Values estimated by a neural network for real and hypothetical materials (not calculations)

[ML-DFT (r2SCAN)] trigonal AgZrBiO6 (P-31c, #163): magnetic moment = 0.000 μ_B/atom